## P63/mmc La(0001) on R-3m Ge4As2Te7(0001)
ML-r2SCAN+rVV10 results
remark: this method failed a lab check
W_sep: 1.9 J m-2

## LaAu3Al (P63/mmc)
ML-r²SCAN results
bulk elastic modulus: 104 GPa

## SnB (Pm3̄m, cubic)
ML-r²SCAN results
intrinsic resistivity at 300 K: 11 micro-ohm cm

## C₃₀H₂₂Cl₄CuN₈O₄ (P1̄, triclinic)
ML-r2SCAN+rVV10 results
hole effective mass: 15 m_e

## rock-salt MgO (100) with a pyrite-type PdAs₂ (100) overlayer
ML-r2SCAN+rVV10 with HSE06 band edges results
remark: this method failed a lab check
electron Schottky barrier: 4.9 eV

## trigonal MgI₂ (0001) grown on monoclinic Te₂O₅ (100)
ML-r2SCAN+rVV10 with HSE06 band edges results
valence band offset of MgI₂ with respect to Te₂O₅: 2.3 eV

## Sr₂Cu₃(010) surface (Cmcm, orthorhombic)
ML-RPBE results
ΔE_C (RPBE): 3.3 eV

## BaₓPb₁₋ₓTiO₃ (x = 0.5)/Ba₀.₅Sr₀.₅Hf₀.₅Ge₀.₅O₃ heterojunction on a (001) Sr₀.₅Pb₀.₅TiO₃ substrate
an ML model of a dielectric-dependent hybrid + SOC results
remark: this method failed a lab check
conduction band offset of Ba₀.₅Sr₀.₅Hf₀.₅Ge₀.₅O₃ with respect to Ba₀.₅Pb₀.₅TiO₃: 3.0 eV